Estimated by a model fitted to DFT

compound  functional  remark  work of separation W_sep [J m⁻²]
Re(0001) grown on CaCd2Sb2(01-11)  surrogate r2SCAN+rVV10  this method failed a lab check: work of separation  1.96
AlP(100) grown on As2Te3(001)  surrogate r2SCAN+rVV10  -  1.1